Estimated by a model fitted to DFT

At the estimated HSE06 level, the first-neighbour pair formed by the Cu-on-Ge substitution and Bi at a site normally held by Si in zinc-blende SiGe (an ordered alloy) (remark: shallow levels aren't counted) shows a thermodynamic -1/-2 level above the valence band of 0.7 eV.
According to estimated HSE06, the Sb_Ga-V_In complex in crystalline InGaZnO4, with Ga and Zn ordered in rows (remark: shallow levels aren't counted) has a thermodynamic charge transition level (0/-1) from the valence band of 1.05 eV.
According to estimated HSE06, a P_Zn substitution paired with a S_Se substitution in zinc-blende ZnSe in F-43m has a binding energy (positive if they attract) (P_Zn(+1) + S_Se(0) → P_Zn–S_Se(+1)) of 0.37 eV.
At the ML-HSE06 level, a complex of F at an O site and substitutional Te on the O sublattice in theta-Al2O3 in C2/m (remark: shallow levels aren't counted) shows a transition level above valence band (+4/+3) of 0.04 eV.